Surrogate-model predictions

ML-predicted hybrid DFT (HSE06) predicts that Cu on Hf's site next to Ta on Hf's site in HfO2 (Pca21) (remark: shallow levels aren't counted) has a transition level above valence band (-6/-7) of 5.88 eV.

surrogate DFT (r2SCAN) gives Se migration by the vacancy mechanism in CdTe (F-43m) (zinc-blende, on Te's site, paired with a vacancy of Te, charge 0) a migration barrier of 1.66 eV.

ML-hybrid DFT (HSE06) gives the germanium-silicon pair (GeIn–SiIn) in InP a binding energy (positive if they attract) (Ge_In(+1) + Si_In(+1) → Ge_In–Si_In(+2)) of -0.34 eV.

ML-estimated hybrid DFT (HSE06) predicts that Ge on Ti's site next to La on Ti's site in anatase TiO2 (I41/amd) has a binding energy (positive if they attract) (Fermi level at the host's own trapped hole's level) of 0.31 eV.

ML-hybrid DFT (HSE06) gives K on Si's site next to P on Si's site in α-quartz SiO2 (P3221) a binding energy (positive if they attract) (Fermi level at mid-gap) of 3.22 eV.

estimated hybrid DFT (HSE06) predicts that interstitial vanadium diffusion in GaSb (+3 charge state) has a migration barrier of 1.21 eV.

ML-predicted hybrid DFT (HSE06) gives Ti on Ca's site next to interstitial O in CaF2 (Fm-3m) a binding energy (positive if they attract) (between neutral defects) of 4.89 eV.

ML-predicted hybrid DFT (HSE06) predicts that the zinc-potassium pair (Zn_Zr–K_i) in monoclinic HfZrO4 (Pc, no. 7) (an ordered alloy) (remark: shallow levels aren't counted) has a transition level above valence band (+2/+1) of 0.44 eV.

ML-hybrid DFT (HSE06) predicts that the carbon-hafnium pair (CLa–HfLa) in A-La2O3 has a binding energy (positive if they attract) (Fermi level at mid-gap) of 0.64 eV.

ML-hybrid DFT (HSE06) predicts that the iron-oxygen pair (Fe_i–O_i) in rutile GeO2 has a binding energy (positive if they attract) (Fermi level at the conduction band's bottom) of 1.36 eV.

estimated hybrid DFT (HSE06) gives the nitrogen-rhenium pair (NO–ReZr) in monoclinic ZrO2 (P21/c, no. 14) (remark: shallow levels aren't counted) a transition level above valence band (+8/+7) of 0.46 eV.

ML-hybrid DFT (HSE06) gives the silver-nitrogen pair (AgLa–NO) in rhombohedral LaAlO3 (remark: shallow levels aren't counted) a transition level above valence band (+1/-2) of 1.85 eV.

ML-hybrid DFT (HSE06) predicts that the sulfur-strontium pair (SO–SrZn) in ZnO has a binding energy (positive if they attract) (S_O(0) + Sr_Zn(0) → S_O–Sr_Zn(0)) of -0.29 eV.

estimated hybrid DFT (HSE06) gives the nitrogen-nickel pair (N_i–Ni_i) in rutile SnO2 (P42/mnm, no. 136) a binding energy (positive if they attract) (between neutral defects) of 1.54 eV.

estimated DFT (r2SCAN) predicts that the chlorine–vacancy pair moving on the silicon sublattice in 4H-SiC (P63mc, no. 186) (+1 charge state) has a migration barrier of 5.49 eV.

surrogate hybrid DFT (HSE06) gives the titanium-copper pair (Ti_Si–Cu_i) in orthorhombic Si2N2O (Cmc21, no. 36) a binding energy (positive if they attract) (Ti_Si(-1) + Cu_i(+1) → Ti_Si–Cu_i(0)) of 1.49 eV.

ML-predicted hybrid DFT (HSE06) predicts that the indium-tungsten pair (InGa–WGa) in GaN (remark: shallow levels aren't counted) has a transition level above valence band (+3/+2) of 1.21 eV.

surrogate DFT (r2SCAN) predicts that B migration by the interstitial mechanism in AlAs (F-43m) (zinc-blende, charge +3) has a migration barrier of 1.05 eV.

ML-predicted hybrid DFT (HSE06) predicts that the chromium-hydrogen pair (Cr_Si–H_i) in zinc-blende SiGe (F-43m, no. 216) (an ordered alloy) (remark: shallow levels aren't counted) has a transition level above valence band (+1/-1) of 0.54 eV.

estimated hybrid DFT (HSE06) predicts that the scandium-zirconium pair (ScTi–ZrSr) in tetragonal SrTiO3 (I4/mcm, no. 140) has a binding energy (positive if they attract) (Sc_Ti(-1) + Zr_Sr(+2) → Sc_Ti–Zr_Sr(+1)) of 0.07 eV.

ML-hybrid DFT (HSE06) predicts that Fe migration by the interstitial mechanism in Ga2O3 (C2/m) (β-phase, charge +1) has a migration barrier of 0.19 eV.

ML-hybrid DFT (HSE06) gives the gallium-rhenium pair (GaZn–ReGa) in monoclinic InGaZnO4 (P2/m, no. 10) (an ordered alloy) a binding energy (positive if they attract) (Ga_Zn(+1) + Re_Ga(+4) → Ga_Zn–Re_Ga(+5)) of -1.44 eV.

ML-predicted hybrid DFT (HSE06) predicts that the cadmium-indium pair (CdB–InB) in h-BN has a binding energy (positive if they attract) (Fermi level at mid-gap) of 0.01 eV.

ML-estimated DFT (r2SCAN) predicts that As_i diffusion in wurtzite BeO (P63mc, no. 186) (+1 charge state) has a migration barrier of 1.08 eV.

estimated hybrid DFT (HSE06) predicts that the zirconium-manganese pair (Zr_Si–Mn_i) in β-Si3N4 (remark: shallow levels aren't counted) has a transition level above valence band (+3/+2) of 0.21 eV.

estimated DFT (r2SCAN) gives Cd migration by the vacancy mechanism in NiSi2 (Fm-3m) (fluorite-type, on Si's site, paired with a vacancy of Si) a migration barrier of 1.86 eV.

surrogate hybrid DFT (HSE06) predicts that Zr on Cu's site next to a vacancy of O in Cu2O (Pn-3m) (remark: shallow levels aren't counted) has a transition level above valence band (0/-1) of 1.86 eV.

surrogate hybrid DFT (HSE06) predicts that the niobium-silicon pair (NbB–SiB) in cubic BAs (F-43m, no. 216) has a binding energy (positive if they attract) (Nb_B(+1) + Si_B(+1) → Nb_B–Si_B(+2)) of -0.29 eV.

ML-predicted hybrid DFT (HSE06) gives the vacancy-fluorine pair (v_C–F_i) in cubic diamond (C) (remark: shallow levels aren't counted) a transition level above valence band (0/-1) of 1.56 eV.

ML-hybrid DFT (HSE06) predicts that In on Zr's site next to Y on Zr's site in ZrSiO4 (I41/amd) has a binding energy (positive if they attract) (In_Zr(-1) + Y_Zr(-1) → In_Zr–Y_Zr(-2)) of -0.3 eV.

surrogate hybrid DFT (HSE06) gives the phosphorus-vacancy pair (PIn–VGa) in CuAu-I ordered InGaAs2 (P-4m2, no. 115) (an ordered alloy) a binding energy (positive if they attract) (P_In(+1) + v_Ga(-2) → P_In–v_Ga(-1)) of 1.49 eV.

estimated hybrid DFT (HSE06) predicts that the tin-titanium pair (SnW–TiW) in 2H-WSe2 has a binding energy (positive if they attract) (Sn_W(-1) + Ti_W(-2) → Sn_W–Ti_W(-3)) of -0.78 eV.